Estimates, from a fitted model

Columns: ML-estimated C_11 [gigapascals]; ML-estimated mean atomic volume [Å³ per atom]
Cr3Ti: 330 13.15
TbPt2Si: 238 17.44
Ge3W3N8: 415 11.71
Cs0.05Rb0.95I: 25.4 49.6
Hf2Zn6Si2Ge3: 192 16.45
NdIrGa: 152 19.91
YNb3MnB: 234 16.70
Ga2Ti2O7: 229 11.57